Estimated by a model fitted to DFT

Q: What does ML-estimated HSE06 give for a complex of Mn substituting for Si and the Sb_Si substitutional defect at nearest-neighbour separation in c-Si?
A: The pair binding energy for a Fermi level at the conduction band's bottom is 0.78 eV.